# Neural-network predictions for real and hypothetical materials (not calculations)

Calculations on the TiGe2/Ga2AsP(110) interface with ML-DFT-r2SCAN yield an areal energy density of the interface of 0.95 J m⁻².

Calculations on Si3Pd2Rh18Au in P4/mmm with ML-DFT-r2SCAN yield a modulus of rigidity (G) of 107 GPa.

With ML-DFT-r2SCAN, we obtain for the TiN/InP(110) interface an areal energy density of the interface of 1.79 J m⁻².

With ML-DFT-r2SCAN, we obtain for the (01-18) surface of Li3Y4AgSe2S6 in R-3m an ionization energy of 5.25 eV.

With ML-DFT-r2SCAN, we obtain for a (10-10)-oriented Sc6GaGe surface in P-6m2 a surface energy γ of 1.21 J m⁻².

Calculations on Zn2Al5Si2Sb9 in C222_1 with ML-DFT-HSE06 yield an estimated band gap of 1.23 eV.

With ML-r2SCAN+rVV10, we obtain for MgOsSe4 in P4_2/nmc (remark: without LO-TO splitting) a top zone-centre optical mode of 304 cm⁻¹.

With ML-r2SCAN+rVV10, we obtain for RuAl(110) on fluorite-type PbF2(110) (remark: this method failed a lab check) an interface separation energy of 0.78 J m⁻².

Calculations on a (11-23)-oriented GaPb6Te8 surface in R-3 with ML-r2SCAN+rVV10 yield a surface energy γ of 0.26 J m⁻².

Calculations on CaMn6As4 in P-6m2 with ML-DFT-r2SCAN yield a Drude plasma frequency of 1.78 eV.

Calculations on BaSrYBiO6 in P222 with ML-DFT-HSE06 yield a static dielectric constant of 20.7.

Calculations on the (010) surface of BiTl2O3F3 in P21/c with ML-DFT-r2SCAN yield an ionization energy of 7.08 eV.

With ML-DFT-r2SCAN, we obtain for a neutral palladium vacancy (V_Pd) in Bi8Sb2Pd3Rh in I4 (μ_Pd at the Pd-rich limit) a formation enthalpy of 1.17 eV.

With ML-DFT-r2SCAN, we obtain for Al2OF4 in P4_2/n an electronic dielectric permittivity εel (r2SCAN meta-GGA) of 2.16.

With ML-DFT-r2SCAN, we obtain for a (121)-oriented Pr4Bi3Se surface in P2/c a WF of 3.40 eV.

Calculations on a-In31Ge46As23 (at.%) with ML-r2SCAN+rVV10 (remark: a learned potential made the glass) yield a formation energy relative to the pure elements of -0.03 eV atom⁻¹.